Estimated by a model fitted to DFT

With surrogate r²SCAN+rVV10, we obtain for the W₂C(010)/YGe(010) interface a work of separation of 3.3 J/m².